Learned estimates of DFT results for real and hypothetical materials (not simulated directly):

HfTi2O2 [Cmmm, #65], (010) face by ML-DFT-r2SCAN -> surface energy 1.73 J/m2
Rb3Cr4BF18 [P21/c], (11-1) surface by ML-r²SCAN+U+rVV10 -> surface energy 0.57 J/m2